Estimates from a network trained on simulations (not calculations)

ML-r2SCAN+rVV10 run on GaBa8N2 [C2/m], (20-1) facet finished: surface formation energy = 0.29 J m⁻²